Output of a DFT surrogate for materials that may not exist

ML-r2SCAN+rVV10 gives LaRhO<sub>3</sub>(110) grown on 4H SiC(11-20) (remark: this method failed a lab check) a work of interfacial separation of 2.86 J m⁻².
ML-r2SCAN predicts that PdOs<sub>3</sub>Hf<sub>4</sub> in No. 229 has a formation energy from the elements of -0.70 eV atom⁻¹.